Rough figures, taken from calculations and perturbed at random.

Going by approximate HSE06, the migration barrier (within the (0 0 1) plane) for Si hopping between interstitial positions in hexagonal BN (neutral, unpaired electrons: 2) should be about 0.0 eV.
Using approximate r²SCAN, we find that the migration barrier (along [0 0 1]) for Ag hopping between interstitial positions in zircon-type HfSiO4 (neutral, unpaired electrons: 1) is about 0.26 eV.
Applied to vacancy-assisted diffusion of substitutional Ag on Ir sites in fcc Ir, approximate r²SCAN gives the migration barrier (in all three dimensions) as 3.3 eV.
The migration barrier (in all three dimensions) obtained with approximate HSE06 for N hopping between interstitial positions in zinc-blende ZnTe (-1 charge state) (remark: The final single points moved r2SCAN's barrier by +0.13 eV, so it depends on the k-points, or on which electronic state a run finds) is 0.6 eV.
Within the approximate r²SCAN approximation, the migration barrier (in all three dimensions) for S hopping between interstitial positions in rock-salt MgO (neutral) takes the value 1.56 eV.
This section concerns Ga migration by the interstitial mechanism in LaAlO3 (R-3c, rhombohedral, charge +3), whose migration barrier (along [1 2 -1]) in approximate HSE06 is about 0.74 eV.
The entry for vanadium hopping between interstitial positions in hexagonal La2O3 (+5 charge state) (remark: The lowest form's or the saddle's largest moves, in the smaller cell and then in HSE06, add up to over 0.8 Å, so HSE06's value is less sure) records the approximate r²SCAN migration barrier (within the (0 0 1) plane) as about 1.59 eV.
For the migration barrier (in all three dimensions) for vacancy-assisted diffusion of substitutional Sn on Ta sites in bcc Ta, the approximate r²SCAN value is about 1.37 eV.
Checked the approximate HSE06 migration barrier (in all three dimensions) for vacancy-assisted diffusion of substitutional Ga on C sites in diamond-cubic C (-2 charge state, unpaired electrons: 1) (remark: r2SCAN's barrier changed by -0.39 eV from the smaller supercell to the larger, so it may not be converged in the cell's size) and got 8.17 eV.
Method: approximate HSE06; property: migration barrier (in all three dimensions); structure: Se migration by the vacancy mechanism in InP (F-43m, zinc-blende, on P's site, paired with a vacancy of P, charge 0); value: about 2.3 eV.
Approximate r²SCAN migration barrier (in all three dimensions) for vacancy-assisted diffusion of substitutional Sn on Ca sites in fluorite-type CaF2 (neutral): about 1.2 eV.
The approximate r²SCAN functional places the migration barrier (in all three dimensions) for Hf migration by the interstitial mechanism in SrTiO3 (I4/mcm, tetragonal, charge +3, unpaired electrons: 1) at about 2.3 eV.
We report the approximate HSE06 migration barrier (in all three dimensions) for As hopping between interstitial positions in zinc-blende ZnTe (-1 charge state) as 0.49 eV.
Approximate r²SCAN | vacancy-assisted diffusion of substitutional Be on B sites in zinc-blende BN (-4 charge state) (remark: The guest and the vacancy have formal charges of one sign, so they may repel, and be kept together only by the definition) | migration barrier (in all three dimensions) | 3.3 eV
We consider Ti hopping between interstitial positions in zinc-blende GaAs (+1 charge state, unpaired electrons: 3), for which the approximate r²SCAN migration barrier (in all three dimensions) is 1.40 eV.
For B migration by the vacancy mechanism in C (Fd-3m, diamond-cubic, on C's site, paired with a vacancy of C, charge -1, unpaired electrons: 2), the migration barrier (in all three dimensions) at the approximate HSE06 level of theory is 4.27 eV.
